Estimated by a model fitted to DFT

estimated HSE06 predicts that Mo in place of one Hf atom next to a Co_i interstitial in monoclinic HfO2 (space group P21/c) has a fixed-charge binding energy for Mo_Hf(+1) + Co_i(+2) → Mo_Hf–Co_i(+3) of -0.25 eV.
estimated HSE06 gives a Zn_Si substitution next to a N interstitial in diamond cubic Si (space group Fd-3m) a reaction energy gain for Zn_Si(-1) + N_i(0) → Zn_Si–N_i(-1) of 1.57 eV.
ML-estimated HSE06 predicts that the C_As-W_B complex in cubic BAs has a fixed-charge binding energy for C_As(-1) + W_B(+1) → C_As–W_B(0) of 1.25 eV.
estimated HSE06 gives interstitial Mn beside Sb in place of one In atom in bixbyite In2O3 (remark: shallow levels aren't counted) a E_C − ε(+4/+3) of 1.4 eV.
ML-HSE06 gives Cr_C with a neighbouring V_C in the -2 charge state in diamond a rate-limiting migration barrier of 8.01 eV.
ML-predicted HSE06 predicts that Cl occupying one C site paired with a single Bi atom replacing C at nearest-neighbour distance in 4H-SiC (remark: shallow levels aren't counted) has a ε(+1/0) − E_V of 2.43 eV.
ML-predicted HSE06 predicts that a K atom at an interstitial site paired with an extra, interstitial Li atom in wurtzite GaN (space group P63mc) has a binding energy of the +2 complex of -0.28 eV.
ML-predicted HSE06 gives the 1NN complex of substitutional Ni on the Al site with the N interstitial in wurtzite AlN (remark: shallow levels aren't counted) a 0/-1 level below the conduction band minimum of 2.82 eV.